Predictions of a model fitted to DFT for real and hypothetical materials (not first-principles results).

[ML-r²SCAN] trigonal AcO8P2Sc [P-3m1], (10-10) face: ionization energy = 7.69 eV
[ML-r²SCAN] Cs2AgErBr6 [Fm-3m], (311) surface (remark: 4f levels left out): ionization energy = 6.30 eV
[ML-r²SCAN] monoclinic As4Ga2Sr3 [C2/c], (10-1) face: ionization energy = 3.85 eV
[ML-r²SCAN] monoclinic Br2K2MoN4Zn [Pc], (010) face: ionization energy = 4.82 eV